# Output of a DFT surrogate for real and hypothetical materials (not simulated directly)

ML-HSE06 with spin–orbit coupling run on In0.3125Al0.6875N/GaN on Al0.0625Ga0.9375N(0001) (remark: this method failed a lab check) finished: electron barrier from the first layer into the second = 0.22 eV
ML-HSE06 with spin–orbit coupling run on CdMgTe (Cd content 62.5%)/InSb heterostructure grown on CdTe(001) (remark: this method failed a lab check) finished: electron barrier from the first layer into the second = -0.77 eV
ML-HSE06 with spin–orbit coupling run on In0.75Ga0.25As/In0.25Al0.75As0.75Sb0.25 on InP(001) (remark: this method failed a lab check) finished: electron barrier from the first layer into the second = 1.03 eV
ML-HSE06 with spin–orbit coupling run on GaAsP (P content 87.5%)/AlGaAs (Al content 31.25%) heterostructure grown on GaP(001) (remark: this method failed a lab check) finished: electron barrier from the first layer into the second = -0.12 eV
ML-HSE06 with spin–orbit coupling run on ZnMgSe (Zn content 75%)/Cd₀.₁₂₅Mg₀.₈₇₅S₀.₉₃₇₅Se₀.₀₆₂₅ heterostructure grown on GaAs(001) (remark: this method failed a lab check) finished: electron barrier from the first layer into the second = 0.26 eV
ML-HSE06 with spin–orbit coupling run on In₀.₆₈₇₅Ga₀.₃₁₂₅As₀.₅₆₂₅Sb₀.₄₃₇₅/InAlAs (In content 62.5%) heterostructure grown on GaAs(001) (remark: this method failed a lab check) finished: electron barrier from the first layer into the second = 0.23 eV
ML-HSE06 with spin–orbit coupling run on InAlN (In content 25%)/In₀.₁₂₅Al₀.₆₈₇₅Ga₀.₁₈₇₅N heterostructure grown on ZnO(0001) (remark: this method failed a lab check) finished: electron barrier from the first layer into the second = 0.30 eV
ML-HSE06 with spin–orbit coupling run on Al0.375Ga0.625Sb/Al0.8125Ga0.1875As0.125Sb0.875 on InP(001) (remark: this method failed a lab check) finished: electron barrier from the first layer into the second = -0.06 eV
ML-HSE06 with spin–orbit coupling run on ZnS0.625Se0.125Te0.25/Hg0.3125Zn0.6875S on GaAs(110) (remark: this method failed a lab check) finished: electron barrier from the first layer into the second = -0.72 eV
ML-HSE06 with spin–orbit coupling run on Zn0.1875Cd0.8125Se/AlAs0.0625Sb0.9375 on AlAs0.3125Sb0.6875(001) (remark: this method failed a lab check) finished: electron barrier from the first layer into the second = 1.13 eV
ML-HSE06 with spin–orbit coupling run on Zn0.6875Mg0.3125Se0.8125Te0.1875/MgS0.25Se0.5625Te0.1875 on InP(110) (remark: this method failed a lab check) finished: electron barrier from the first layer into the second = 0.45 eV
ML-HSE06 with spin–orbit coupling run on InGaAs (In content 25%)/In₀.₀₆₂₅Al₀.₆₈₇₅Ga₀.₂₅As₀.₅₆₂₅Sb₀.₄₃₇₅ heterostructure grown on InAs(001) (remark: this method failed a lab check) finished: electron barrier from the first layer into the second = 0.98 eV
ML-HSE06 with spin–orbit coupling run on Al₀.₅₆₂₅Ga₀.₄₃₇₅P₀.₆₈₇₅Sb₀.₃₁₂₅/Ge heterostructure grown on InAs₀.₈₇₅P₀.₁₂₅(001) (remark: this method failed a lab check) finished: electron barrier from the first layer into the second = -0.43 eV
ML-HSE06 with spin–orbit coupling run on Al₀.₂₅Ga₀.₇₅As₀.₀₆₂₅P₀.₆₂₅Sb₀.₃₁₂₅/AlAsSb (Sb content 12.5%) heterostructure grown on GaAs₀.₆₈₇₅Sb₀.₃₁₂₅(001) (remark: this method failed a lab check) finished: electron barrier from the first layer into the second = -0.06 eV
ML-HSE06 with spin–orbit coupling run on GaAs0.5Sb0.5/CdS0.4375Se0.5625 on In0.25Al0.75Sb(001) (remark: this method failed a lab check) finished: electron barrier from the first layer into the second = -0.02 eV
ML-HSE06 with spin–orbit coupling run on CdMgS (Cd content 18.75%)/Zn₀.₂₅Cd₀.₃₇₅Hg₀.₃₇₅S heterostructure grown on InP(001) (remark: this method failed a lab check) finished: electron barrier from the first layer into the second = -1.36 eV